Machine-learning estimates, not calculations

hcp Os (0001)/hexagonal TaSi2 (10-10) interface / surrogate r2SCAN+rVV10 / work of separation (WoS) 4.14 J m⁻²
Pm-3m CoGa(110) on P21/m TiS3(10-1) / surrogate r2SCAN+rVV10 (remark: this method failed a lab check: work of separation) / work of separation (WoS) 1.09 J m⁻²
TaN (11-20) [P-62m]/L12 NbRh3 (100) interface / surrogate r2SCAN+rVV10 / work of separation (WoS) 3.7 J m⁻²
Pm-3m Pd3Sn(100) on I41/amd Mo2N(101) / surrogate r2SCAN+rVV10 / work of separation (WoS) 4.23 J m⁻²
tetragonal V3B2 (100)/hexagonal Mg (10-10) interface / surrogate r2SCAN+rVV10 / work of separation (WoS) 2.57 J m⁻²
cubic LaTe (100)/hexagonal Ti2InN (10-10) interface / surrogate r2SCAN+rVV10 / work of separation (WoS) 1.04 J m⁻²
I4/mmm TiGa3(112) on Pm-3m HoTl(100) / surrogate r2SCAN+rVV10 / work of separation (WoS) 2.66 J m⁻²
CsCl-type NdCd (110)/tetragonal TiGa3 (112) interface / surrogate r2SCAN+rVV10 / work of separation (WoS) 2.25 J m⁻²
cubic Cu3Au (110)/C-type Tm2O3 (110) interface / surrogate r2SCAN+rVV10 (remark: this method failed a lab check: work of separation) / work of separation (WoS) 1.79 J m⁻²
α-Ta (100)/orthorhombic ZrGeTe4 (010) interface / surrogate r2SCAN+rVV10 (remark: this method failed a lab check: work of separation) / work of separation (WoS) 2.53 J m⁻²
trigonal CaCd2Sb2 (0001)/cubic K2PtCl6 (111) interface / surrogate r2SCAN+rVV10 / work of separation (WoS) 0.5 J m⁻²
Pm-3m Sr3SnO(100) on Fm-3m MgS(100) / surrogate r2SCAN+rVV10 (remark: this method failed a lab check: work of separation) / work of separation (WoS) 1.13 J m⁻²
Fm-3m Ag(110) on P63/mcm Sc5Ge3(10-10) / surrogate r2SCAN+rVV10 / work of separation (WoS) 2.38 J m⁻²
Fd-3m YIr2(111) on Im-3m W(100) / surrogate r2SCAN+rVV10 / work of separation (WoS) 4.64 J m⁻²
tetragonal GeO2 (100)/rhombohedral B6P (10-11) interface / surrogate r2SCAN+rVV10 / work of separation (WoS) 3.21 J m⁻²
monoclinic HfZrO4 (10-2) [ferroelectric hafnia (210)]/α-CdP2 (100) interface / surrogate r2SCAN+rVV10 / work of separation (WoS) 1.17 J m⁻²
β′-NbRu (110)/fcc Pd (110) interface / surrogate r2SCAN+rVV10 / work of separation (WoS) 4.74 J m⁻²
hexagonal YB2 (10-10)/orthorhombic LaScO3 (100) interface / surrogate r2SCAN+rVV10 (remark: this method failed a lab check: work of separation) / work of separation (WoS) 2.35 J m⁻²
marcasite-type OsSb2 (010)/cubic BAs (111)B interface / surrogate r2SCAN+rVV10 / work of separation (WoS) 2.2 J m⁻²
half-Heusler TmNiSb (110)/cubic SrS (100) interface / surrogate r2SCAN+rVV10 / work of separation (WoS) 0.87 J m⁻²
tetragonal Zr5Te4 (100)/orthorhombic CsO (010) interface / surrogate r2SCAN+rVV10 (remark: this method failed a lab check: work of separation) / work of separation (WoS) 0.29 J m⁻²
hexagonal Hf5Ge3 (10-11)/rhombohedral Ca2AsI (0001) interface / surrogate r2SCAN+rVV10 (remark: this method failed a lab check: work of separation) / work of separation (WoS) 0.45 J m⁻²
antiperovskite Ti3AlC (100)/rutile IrO2 (110) interface / surrogate r2SCAN+rVV10 / work of separation (WoS) 4.84 J m⁻²
interface between Nb (110) and TiC (110) (rock salt structure) / surrogate r2SCAN+rVV10 (remark: this method has passed no lab check, and failed one on pairs that react) / interfacial cleavage energy 4.99 J m⁻²